Surrogate-model predictions

W substituting for Hf with As substituting for Hf as its nearest neighbour in monoclinic HfO2 was studied in ML-HSE06, where its binding energy (positive if they attract) (between neutral defects) equals 0.96 eV.